A fitted model's guesses for materials that may not exist.

Formula; Symmetry; System; Functional; Remark; Result
ZrSi2(010)/HoHg(111); -; -; ML-r²SCAN+rVV10; this method failed a lab check; W_sep 3.30 J/m²
junction between AlGaP (Al content 81.25%) and AlAsSb (Sb content 25%) (substrate: In0.25Ga0.75As(001)); -; -; ML-HSE06+SOC; this method failed a lab check; ΔE_v (Al0.8125Ga0.1875P relative to AlAs0.75Sb0.25) -0.51 eV
amorphous Zn65In19Ba16 oxide; -; -; ML-r2SCAN meta-GGA; a learned potential made the glass; ε_s 13.5
Au(001)/orthorhombic perovskite-type CaZrO3(001) interface; -; -; ML-r²SCAN+rVV10 with HSE06 band edges; -; n-SBH 2.58 eV
tetragonal InAsS4; I-4; titanium at the arsenic position (TiAs); ML-HSE06 hybrid DFT; further charges may be stable; charge-state transition level (1+/0) referenced to the VBM 0.49 eV
junction between AlGaAs (Al content 75%) and SiGe (Ge content 40.625%) (substrate: Ge(110)); -; -; ML-HSE06+SOC; this method failed a lab check; ΔE_c (Si0.59375Ge0.40625 relative to Al0.75Ga0.25As) -0.34 eV
monoclinic Ti2PdNiGe2; Pm; -; ML-r2SCAN meta-GGA; -; m_e* 1.12 mₑ
TiRe on a GaN(000-1) substrate; -; -; ML-r2SCAN meta-GGA; -; interface energy per unit area 1.23 J/m²
amorphous Fe0.78Hf0.12P0.1 alloy; -; -; ML-r2SCAN meta-GGA; a learned potential made the glass; formation energy per atom -0.07 eV per atom
tetragonal Ti3VCu2O10(100); I4; -; ML-r2SCAN meta-GGA; -; valence band maximum below the vacuum level 5.80 eV
a-Ta0.18Ge0.2Te0.49Se0.13; -; -; ML-r²SCAN with HSE06's shift; "a learned potential made the glass; this method failed a lab check"; predicted E_Tauc 1.01 eV
hexagonal AlAsO3; P-6m2; -; ML-r²SCAN, quasi-harmonic to first order; -; r2SCAN-calculated average linear thermal expansivity at T = 300 K 6.6 10⁻⁶/K
monoclinic SrBiBS4; P21/m; -; ML-HSE06 hybrid DFT; -; predicted electronic band gap 2.37 eV
tetragonal K2O; I41/amd; -; ML-r2SCAN meta-GGA; -; r2SCAN high-frequency relative permittivity 2.90
tetragonal BaSnPd3Pt8Rh2; I-4; -; ML-r2SCAN meta-GGA; -; plasma frequency 2.80 eV
In0.625Ga0.375As/In0.75Ga0.25P on GaAs(110); -; -; ML-HSE06+SOC; this method failed a lab check; ΔE_c (In0.75Ga0.25P relative to In0.625Ga0.375As) 0.40 eV
trigonal Ni2CdGeTe2Se2; P321; -; ML-G0W0 with spin-orbit coupling; -; predicted electronic band gap 0.44 eV
monoclinic La6Co2N(11-1); C2/m; -; ML-r²SCAN+rVV10; -; work function 2.76 eV
YZn12 on a Si(110) substrate, with segregated Ga; -; -; ML-r²SCAN with HSE06 band edges; this method failed a lab check; n-SBH 0.57 eV
chalcopyrite ZnSiN2; -; single Si ↔ Zn site swap, charge: 0; ML-r2SCAN meta-GGA; -; formation energy of a pair of neighbouring anti-site defects 2.76 eV
TaB on a Cd2SeTe(001) substrate; -; -; ML-r²SCAN with HSE06 band edges; this method failed a lab check; n-SBH 0.09 eV
monoclinic SiSe2; P21/c; selenium-on-silicon antisite (SeSi); ML-HSE06 hybrid DFT; further charges may be stable; charge-state transition level (1+/0) referenced to the VBM 0.73 eV
trigonal TlScZr2Se6; P-31m; manganese at the scandium position (MnSc); ML-HSE06 hybrid DFT; further charges may be stable; charge-state transition level (0/1-) referenced to the VBM 0.25 eV
Si0.21875Ge0.65625Sn0.125/Si0.3125Ge0.6875 on Si0.25Ge0.75(001); -; -; ML-HSE06+SOC; this method failed a lab check; ΔE_c (Si0.3125Ge0.6875 relative to Si0.21875Ge0.65625Sn0.125) -0.06 eV
MgCl2(0001) with a Bi2SiO5(110) overlayer; -; -; ML-r²SCAN+rVV10 with HSE06 band edges; -; ΔE_v (Bi2SiO5 relative to MgCl2) 3.00 eV
monoclinic Sr2Zn(SeO3)3(001); P21/m; from the bulk band edges; ML-HSE06 hybrid DFT; -; valence band maximum below the vacuum level 6.88 eV
PtAl(100)/NaI(100); -; -; ML-r²SCAN+rVV10; this method failed a lab check; W_sep 0.52 J/m²
rhombohedral HfSnN2; R3m; -; ML-HSE06 hybrid DFT; -; clamped-ion dielectric permittivity ε(∞) 9.1
Y5LiFeBi; Fmmm; neutral Bi vacancy, Bi-rich; ML-r2SCAN meta-GGA; -; formation enthalpy 3.71 eV
amorphous Fe77B18Ta5; -; -; ML-r2SCAN meta-GGA; a learned potential made the glass; mass per unit volume 8.17 g/cm^3
P42/mnm SnO2(101) on Pnma LaAsTe(001); -; -; ML-r²SCAN+rVV10 with HSE06 band edges; -; ΔE_v (SnO2 relative to LaAsTe) -3.10 eV
CuAu(101)/rutile-type ZnF2(100) interface; -; -; ML-r²SCAN+rVV10 with HSE06 band edges; -; n-SBH 1.44 eV